Calculated results with some random noise added

crystal; space group; system; method; remark; result
zinc-blende SiGe; F-43m; P on Si's site next to Sb on Si's site, an ordered alloy; approximate hybrid DFT (HSE06); P_Si(+1) can rearrange into a lower defect; binding energy of the complex for neutral pair from neutral constituents (positive = bound) -0.22 eV
CuAu-I ordered In0.5Ga0.5As; -; H(i)-Si(Ga) pair, alloy in an ordered configuration; approximate hybrid DFT (HSE06); -; binding energy of the complex for (Si(Ga)–H(i))^{×} formed from Si(Ga)^{•} + H(i)^{•} + 2 e⁻ (positive = bound) 0.54 eV
monoclinic zirconia; P21/c; Nb(Zr)-Cl(O) pair; approximate hybrid DFT (HSE06); -; binding energy of the complex for (Cl(O)–Nb(Zr))^{•} formed from Cl(O)^{•} + Nb(Zr)^{×} (positive = bound) 0.32 eV
alpha-alumina; R-3c; Cu(i)-C(O) pair; approximate hybrid DFT (HSE06); "the host may rearrange around C_O–Cu_i(-3); the host may rearrange around Cu_i(-1); a level of C_O–Cu_i may be missing"; binding energy of the complex for Fermi level at the conduction band minimum (positive = bound) 0.8 eV
wurtzite gallium nitride; P63mc; Sn(Ga)-F(N) pair; approximate hybrid DFT (HSE06); -; binding energy of the complex for Fermi level in the middle of the gap (positive = bound) -0.41 eV
4H-silicon carbide; -; Sc(Si)-Mg(Si) pair; approximate hybrid DFT (HSE06); -; binding energy of the complex for (Mg(Si)–Sc(Si))′′′ formed from Mg(Si)′′ + Sc(Si)′ (positive = bound) -0.94 eV
C-type yttrium oxide; -; H(i)-N(O) pair; approximate hybrid DFT (HSE06); -; binding energy of the complex for neutral pair from neutral constituents (positive = bound) 4.6 eV
diamond cubic silicon; -; H(i)-F(i) pair; approximate hybrid DFT (HSE06); -; binding energy of the complex for (F(i)–H(i))^{×} formed from F(i)^{•} + H(i)′ (positive = bound) 1.79 eV